1. La10Sc2GaSn12Pt5 (P4/mmm): ML-DFT-r2SCAN G-modulus 34.9 GPa
2. AgBiCoF6 (P-31c): ML-r2SCAN+U+rVV10 G-modulus 11.8 GPa
3. Co1 Ge2 Tm1 (Amm2, No. 38): ML-DFT-r2SCAN G-modulus 52 GPa
4. Pd1 Se1 Sr2 (R-3m, No. 166): ML-DFT-r2SCAN G-modulus 21.4 GPa
5. Al5 Co5 Sn2 (Imma, No. 74): ML-DFT-r2SCAN G-modulus 83 GPa
6. Cs2NiTe2 (C2): ML-r2SCAN+rVV10 G-modulus 8.8 GPa
7. Al1 Ca1 La1 Te3 (P43, No. 78): ML-r2SCAN+rVV10 G-modulus 24.8 GPa
8. As1 C2 Ta3 (Immm, No. 71): ML-DFT-r2SCAN G-modulus 145 GPa
9. Be2 Cs2 Se6 Sm1 Y1 (P-3, No. 147): ML-r2SCAN+rVV10 G-modulus 18.6 GPa
10. Au3 Eu1 Ge2 Mg2 Pd5 (Amm2, No. 38): ML-DFT-r2SCAN G-modulus 33.7 GPa
11. C3 Ga1 Ti3 (Cmcm, No. 63): ML-DFT-r2SCAN G-modulus 140 GPa
12. VTiO4 (Cmcm): ML-r2SCAN+U G-modulus 63 GPa